ScIn2Zn (space group No. 194)
functional: ML-DFT (r2SCAN)
resistivity at 300 K: 22 μΩ cm

Cs2CdFeCl6 (space group P21)
functional: ML-r²SCAN and r²SCAN+rVV10
static dielectric constant: 8

PdRhF5 (space group No. 15)
functional: ML-PBEsol+U
electronic permittivity: 4.4

amorphous H64Zr36 at 2.073 g/cm³
functional: ML-r²SCAN+rVV10
remark: a learned potential made the glass
formation energy: -0.6 eV/atom

amorphous Si19As2S43Te36
functional: an ML model of a learned potential
density: 3.4 g/cm³

Cs2Pb2Te3 (space group No. 199)
functional: ML-r²SCAN+rVV10
mean electron effective mass: 0.4 electron masses

amorphous Si95Ti5 oxynitride with 14% N
functional: ML-DFT (r2SCAN)
remark: a learned potential made the glass
formation energy: -2.6 eV/atom

Al0.1875Ga0.8125Sb/In0.1875Al0.8125As0.4375P0.5625 heterojunction on a (001) GaAs substrate
functional: ML-HSE06 + SOC
remark: this method failed a lab check
electron barrier from the first layer into the second: -0.1 eV

Sb2B8O15(100) slab (space group No. 2), from the bulk band edges
functional: ML-DFT (r2SCAN)
ionization potential: 7.3 eV

Pd(111)/MoSe2 monolayer junction
functional: ML-r²SCAN+rVV10 with HSE06 band edges
remark: this method failed a lab check
electron barrier: 1.0 eV

Ge4H4O4Ir2 (space group No. 14)
functional: ML-r²SCAN+rVV10
remark: without LO-TO splitting
highest zone-center phonon frequency: 3136 cm⁻¹

GaAs0.8125P0.1875/AlSb on GaSb(001)
functional: ML-HSE06 + SOC
remark: this method failed a lab check
electron barrier from the first layer into the second: 1.2 eV

P63/mmc Cr2AlC(0001) on Pnma Ni2Si(100)
functional: ML-r²SCAN+rVV10
remark: this method failed a lab check
work of separation: 4.8 J/m²

WN(10-10)/AlGaAs2(100) [zincblende (110)] junction
functional: ML-r²SCAN+rVV10
remark: this method failed a lab check
work of separation: 0.7 J/m²

Pd(111)/WSi-terminated W5Si3(110) (W5Si3 type) interface
functional: ML-r²SCAN+rVV10
remark: this method failed a lab check
work of separation: 4.9 J/m²

Ca3SiO5 (space group P4/nmm)
functional: ML-DFT (r2SCAN)
remark: without LO-TO splitting
highest zone-center phonon frequency: 994 cm⁻¹